Estimated by a model fitted to DFT

At the ML-HSE06 level, substitutional Pd on the Si sublattice paired with a V_Si vacancy in diamond cubic Si (remark: shallow levels aren't counted) shows a charge transition level (-1/-2) below the conduction band minimum of 0.32 eV.

According to ML-HSE06, a nearest-neighbor pair of an O interstitial and a Sn atom occupying a Hf site in polar orthorhombic HfO2 (remark: shallow levels aren't counted) has a transition level below conduction band (+2/0) of 5.1 eV.

According to surrogate HSE06, the Br_O-N_O complex in rutile SnO2 (remark: shallow levels aren't counted) has an energy of the +2/+1 transition below the conduction band bottom of 2.15 eV.

At the surrogate HSE06 level, the Li_Zr-Mn_i complex in monoclinic ZrO2 (remark: shallow levels aren't counted) shows a -2/-3 thermodynamic level below the CBM of 0.76 eV.